Estimated by a model fitted to DFT

Task: estimate the surrogate r²SCAN+rVV10 result for CuAu (101) on Co2Si-structured Ni2Si (101) (remark: this method has passed no lab check, and failed one on pairs that react).
Answer: W_sep 2.96 J/m2

Q: What does surrogate r²SCAN+rVV10 give for Ti2GaC (0001) covered by Ta (110)?
A: The W_sep is 4.85 J/m2.

Q: What does surrogate r²SCAN+rVV10 give for WS2 (0001) covered by CuScO2 (10-10)?
A: The W_sep is 0.29 J/m2.

Q: What does surrogate r²SCAN+rVV10 give for PdHg (110) covered by Al (111)?
A: The W_sep is 2.3 J/m2.

Task: estimate the surrogate r²SCAN+rVV10 result for Ir (100) covered by Pt6Si5 (001).
Answer: W_sep 5.05 J/m2

Q: What does surrogate r²SCAN+rVV10 give for BaSiF6 (11-20) covered by hexagonal MoTe2 (0001)?
A: The W_sep is 0.22 J/m2.

Task: estimate the surrogate r²SCAN+rVV10 result for P42/mnm SnO2(110) on I41/a HfGeO4(112).
Answer: W_sep 1.89 J/m2

Q: What does surrogate r²SCAN+rVV10 give for CoAl (110) on C (001) (diamond type) (remark: this method failed its lab check)?
A: The W_sep is 3.11 J/m2.

Task: estimate the surrogate r²SCAN+rVV10 result for PtAl (111) covered by hexagonal NbN (10-10).
Answer: W_sep 1.73 J/m2

Task: estimate the surrogate r²SCAN+rVV10 result for hexagonal MoS2 (0001) covered by ErMg (100) (remark: this method failed a lab check: work of separation).
Answer: W_sep 1.99 J/m2

Q: What does surrogate r²SCAN+rVV10 give for NiAl(110) on KBr(001) (rock salt structure) (remark: this method failed a lab check: a work of adhesion's change between two substrates)?
A: The W_sep is 0.35 J/m2.

Task: estimate the surrogate r²SCAN+rVV10 result for Pb (001) on Pd-terminated delafossite-structured PdCoO2 (0001) (remark: this method has passed no lab check, and failed one on pairs that react).
Answer: W_sep 3.11 J/m2

Task: estimate the surrogate r²SCAN+rVV10 result for Re(0001) on SrMoO4(112) (scheelite structure) (remark: this method failed a lab check: a work of adhesion's change between two substrates).
Answer: W_sep 0.83 J/m2

Task: estimate the surrogate r²SCAN+rVV10 result for BiNbO4 (010) covered by Si2N2O (100).
Answer: W_sep 1.96 J/m2

Task: estimate the surrogate r²SCAN+rVV10 result for hexagonal NbN (10-10) covered by TiAl3 (112).
Answer: W_sep 2.64 J/m2

Task: estimate the surrogate r²SCAN+rVV10 result for Pt2Si3 (10-10) covered by CuAu (001).
Answer: W_sep 2.92 J/m2

Task: estimate the surrogate r²SCAN+rVV10 result for LaPt2 (111) covered by Ti2AlC (0001).
Answer: W_sep 3.31 J/m2

Q: What does surrogate r²SCAN+rVV10 give for NbAu2 (11-20) covered by Pd (111)?
A: The W_sep is 3.99 J/m2.

Task: estimate the surrogate r²SCAN+rVV10 result for Ge (100) covered by Ca (100) (remark: this method failed a lab check: work of separation).
Answer: W_sep 3.22 J/m2

Q: What does surrogate r²SCAN+rVV10 give for I-42m Ag2ZnSnS4(110) on Pnma CuSbS2(001)?
A: The W_sep is 0.64 J/m2.

Q: What does surrogate r²SCAN+rVV10 give for P213 RhSi(111) on Pm-3m HfIr3(111)?
A: The W_sep is 4.23 J/m2.

Task: estimate the surrogate r²SCAN+rVV10 result for Ir(111) on AlF3(01−12) (rhombohedral trifluoride structure) (remark: this method failed a lab check: a work of adhesion's change between two substrates).
Answer: W_sep 0.35 J/m2

Task: estimate the surrogate r²SCAN+rVV10 result for tetragonal HfO2 (101) covered by TiSe2 (0001) (remark: this method failed a lab check: work of separation).
Answer: W_sep 0.51 J/m2

Q: What does surrogate r²SCAN+rVV10 give for TiB2 (0001) covered by bcc W (111)?
A: The W_sep is 5.02 J/m2.